LaTe on ZnTe(110) by ML-DFT-r2SCAN -> γ_int -0.24 J m⁻²
a-ZrO₂ with an Al₃Ta overlayer by ML-DFT-r2SCAN (remark: a learned potential made the glass; this method failed a lab check) -> effective work function 3.67 eV
amorphous Y₀.₄₉Ca₀.₃₅Al₀.₁₆O₁.₃₂₅ by ML-r2SCAN+rVV10 (remark: a learned potential made the glass) -> modulus of elasticity in tension 96 GPa
(010)-oriented Ca(N₃)Cl surface (space group P2₁/m, No. 11), from the bulk band edges by ML-DFT-r2SCAN -> IP 6.60 eV
La₃GaO₆ (space group Cmc2₁, No. 36) by ML-r2SCANh -> static dielectric constant κ 16.5
CaNiSi3 (space group I4mm) by ML-PBEsol with spin–orbit coupling -> bulk resistivity at room temperature 18.0 μΩ-cm
AgIn₄FeSe₈ (space group P4̄2m, No. 111), at T = 300 K by ML-r2SCAN+rVV10 -> κ_lat without phonon-isotope scattering 1.78 W/(m K)
Sr₂BaScPO₃ (space group P4/nmm, No. 129), neutral vacant oxygen site, O-rich by ML-DFT-r2SCAN -> energy of formation 6.70 eV
AgInMo₂O₈ (space group P2/c, No. 13), Ag_In + In_Ag antisite pair, charge: 0 by ML-DFT-r2SCAN -> ΔE for site exchange of a nearby atom pair 0.80 eV
Pd (100)–1L SnSe₂ interface by ML-r2SCAN+rVV10 with HSE06 band edges (remark: this method failed a lab check) -> n-type barrier height 0.15 eV
(NH4)2C2O4·H2O (space group P21212) by ML-r2SCAN+rVV10 -> CBM effective mass 2.65 m0
Ac₃Os (space group R3̄c, No. 167) by ML-DFT-r2SCAN -> predicted band gap 0.00 eV
La₄Sn₃Pb₅O₁₈ (space group P4₂/m, No. 84) by ML-DFT-r2SCAN -> ion-clamped dielectric constant (r²SCAN) 5.24
Zn₂MgSiAs₄ (space group I4̄2m, No. 121) by ML-DFT-r2SCAN -> predicted band gap 0.00 eV
Rb3InP2 (space group Cmce) by ML-DFT-HSE06 -> predicted band gap 1.45 eV
Y3ZrScTi2N8 (space group P-1) by ML-DFT-r2SCAN -> ΔE_f -1.87 eV/atom
Sr₅CaAs₂P₈ (space group Pm, No. 6) by ML-r2SCAN, quasi-harmonic to first order -> α_V/3 at 300 K (r2SCAN) 12.9 10⁻⁶/K
amorphous SiO₂/HfO₂ gate stack with 3.6×10¹⁴ cations/cm² in its BeO_x dipole layer by ML-DFT-r2SCAN (remark: a learned potential made the glass; this method failed a lab check; the HfO2 is largely crystalline) -> V_t shift 0.054 V
SrAs₂S₄ (space group P1, No. 1) by ML-r2SCAN and r2SCAN+rVV10 -> ε_inf 6.65
ZrO₂ (100) [P4₂/nmc]/GeO₂ (110) [P4₂/mnm] heterojunction by ML-r2SCAN+rVV10 with HSE06 band edges -> barrier height for holes going from ZrO₂ to GeO₂ 0.04 eV
SrMg₂Zr₂Mn₃In₂ (space group P6̄m2, No. 187) by ML-DFT-r2SCAN -> predicted band gap 0.00 eV
ScAlN₂ (space group Pmc2₁, No. 26) by ML-DFT-r2SCAN -> average linear thermal expansion coefficient at 300 K 3.7 10⁻⁶/K
double-layer PbO by ML-r2SCAN+rVV10 (remark: this method failed a lab check) -> separation energy per unit area 0.352 J m⁻²
KNaUBr₆ (space group P3̄1c, No. 163) by ML-r2SCAN+U+rVV10 -> m_h* 20.4 m0